Properties predicted by machine learning for materials that may not exist (not first-principles results):

We ran ML-r²SCAN with HSE06 band edges on a sulfur vacancy defect in Ag2 S3 Se1 in #9 (in the growth limit that most favours this defect) (remark: further charges may be stable) and found that its ΔHf (EF = E_VBM + Eg/2) is 0.7 eV.